Machine-learning estimates, not calculations

{"formula": "NiGe(111)/Ir(001) interface", "xc": "ML-predicted r²SCAN+rVV10", "remark": "this method has passed no lab check, and failed one on pairs that react", "work of separation W_sep [J m-2]": 4.33}
{"formula": "Ia-3 Lu2O3(110) on Fm-3m ZrO2(110)", "xc": "ML-predicted r²SCAN+rVV10", "work of separation W_sep [J m-2]": 3.18}
{"formula": "NiF₂(110) covered by YSi(111)", "xc": "ML-predicted r²SCAN+rVV10", "remark": "this method failed a lab check: work of separation", "work of separation W_sep [J m-2]": 1.02}
{"formula": "LaBr₃(10-10) covered by CaMg₂Sb₂(0001)", "xc": "ML-predicted r²SCAN+rVV10", "work of separation W_sep [J m-2]": 0.38}
{"formula": "Pm-3m NdCd(100) on F-43m SiC(100)", "xc": "ML-predicted r²SCAN+rVV10", "remark": "this method failed a lab check: work of separation", "work of separation W_sep [J m-2]": 4.16}
{"formula": "Ba₂PbO₄(001) covered by Cu₃Al(021)", "xc": "ML-predicted r²SCAN+rVV10", "remark": "this method failed a lab check: work of separation", "work of separation W_sep [J m-2]": 1.72}
{"formula": "Pm-3m VIr3(111) on Fm-3m La(110)", "xc": "ML-predicted r²SCAN+rVV10", "work of separation W_sep [J m-2]": 3.42}
{"formula": "AlInAs₂(001) [zincblende (100)] covered by ScPd₃(110)", "xc": "ML-predicted r²SCAN+rVV10", "remark": "this method failed a lab check: work of separation", "work of separation W_sep [J m-2]": 2.33}
{"formula": "Fm-3m Ag(110) on Pnma SrGd2O4(001)", "xc": "ML-predicted r²SCAN+rVV10", "remark": "this method failed a lab check: work of separation", "work of separation W_sep [J m-2]": 0.91}
{"formula": "TiW(100) [bcc (100)] covered by ZrSiS(001)", "xc": "ML-predicted r²SCAN+rVV10", "work of separation W_sep [J m-2]": 2.27}
{"formula": "P21 HfZrO4(001) [ferroelectric hafnia (100)] on Fd-3m Lu2Ti2O7(100)", "xc": "ML-predicted r²SCAN+rVV10", "work of separation W_sep [J m-2]": 2.22}
{"formula": "tetragonal BaTiO₃(110) covered by NdGa₂(10-12)", "xc": "ML-predicted r²SCAN+rVV10", "remark": "this method failed a lab check: work of separation", "work of separation W_sep [J m-2]": 1.81}